Q: What does ML-r²SCAN+rVV10 give for CaSc16Si6Sb7 (space group No. 139)?
A: The ωp is 1.77 eV.

Q: What does ML-r²SCAN+rVV10 give for Mn5Si3-structured Ti5Si3 (10−10) covered by Ru (0001) (remark: this method failed a lab check)?
A: The work of separation is 5.01 J/m².

Task: estimate the ML-r²SCAN+rVV10 result for FeB-structured TiSi (210) covered by Cu (111) (remark: this method failed a lab check).
Answer: work of separation 3.00 J/m²

Task: estimate the ML-HSE06 result for C14H16As2O4 (space group Pc).
Answer: predicted electronic band gap 4.35 eV

Q: What does ML-HSE06 + spin-orbit coupling give for the Zn0.5625Cd0.4375S0.6875Se0.3125–Ge heterointerface grown on GaAs(001) (remark: this method failed a lab check)?
A: The band offset VBM(Zn0.5625Cd0.4375S0.6875Se0.3125) − VBM(Ge) is -1.77 eV.

Task: estimate the ML-r²SCAN+U result for Sn4OF6 (space group No. 186).
Answer: effective mass (holes) 3.5 m₀

Q: What does ML-r²SCAN give for a (103) slab of BiGaO2S (space group No. 99)?
A: The VBM depth below vacuum is 5.94 eV.

Q: What does an ML model of a learned potential give for amorphous Si42Y30Ta28 oxide?
A: The volumetric mass density is 4.76 g/cm³.

Task: estimate the ML-r²SCAN+rVV10 result for P-3m1 La2O2S (0001) with a Fd-3m HfW2 (100) overlayer (remark: this method failed a lab check).
Answer: work of separation 2.32 J/m²

Task: estimate the ML-r²SCAN+U result for NaTi(HPO4)(PO4) (space group No. 7).
Answer: predicted electronic band gap 3.37 eV

Task: estimate the ML-r²SCAN+rVV10 result for 2L-SiS2 (remark: this method failed a lab check).
Answer: work of separation 0.232 J/m²

Q: What does ML-HSE06 + spin-orbit coupling give for the Cd0.8125Zn0.1875Se–Hg0.1875Cd0.5Mg0.3125Se heterointerface grown on InP(001) (remark: this method failed a lab check)?
A: The band offset VBM(Zn0.1875Cd0.8125Se) − VBM(Hg0.1875Cd0.5Mg0.3125Se) is 0.08 eV.

Q: What does ML-r²SCAN give for KBi(SO4)Cl2 (space group No. 19)?
A: The conduction-band effective mass is 3.2 m₀.

Task: estimate the ML-r²SCAN result for Al31Ge16AsTe16 (space group No. 3).
Answer: isotopically pure average lattice thermal conductivity at 300 K (r2SCAN, BTE) 13.5 W m-1 K-1

Task: estimate the ML-r²SCAN result for Zr2ScIn3B3 (space group No. 71).
Answer: ωp 3.79 eV

Task: estimate the ML-HSE06 + spin-orbit coupling result for the Ga0.1875In0.8125As–In0.5Al0.375Ga0.125As heterointerface grown on Ge(110) (remark: this method failed a lab check).
Answer: band offset CBM(In0.5Al0.375Ga0.125As) − CBM(In0.8125Ga0.1875As) 0.46 eV

Task: estimate the ML-r²SCAN+rVV10 result for amorphous In77Sb11Zn7Sn5 oxide (remark: a learned potential made the glass).
Answer: E_form -1.76 eV atom⁻¹

Task: estimate the ML-r²SCAN result for a (201) slab of ZrFeRu2C (space group No. 123).
Answer: work function φ 4.22 eV

Q: What does ML-r²SCAN with HSE06 band edges give for N incorporated on the O sublattice (N_O) in Bi3Ga5O12 (space group No. 230) (remark: further charges may be stable)?
A: The acceptor ionization energy (0/-1) is 0.96 eV.

Q: What does ML-r²SCAN give for Ag3SbO3 (space group No. 189)?
A: The bulk modulus B is 70 GPa.

Q: What does ML-r²SCAN give for Zr3Mo4Sn2 (space group No. 12)?
A: The ωp is 2.55 eV.

Q: What does ML-HSE06 give for Ba2TiO3F (space group No. 129)?
A: The predicted electronic band gap is 1.70 eV.

Q: What does ML-r²SCAN give for Ti2TaO6 (space group No. 136)?
A: The ωp is 1.48 eV.

Q: What does ML-r²SCAN+rVV10 give for La6P5Te (space group No. 12)?
A: The formation energy per atom is -1.89 eV atom⁻¹.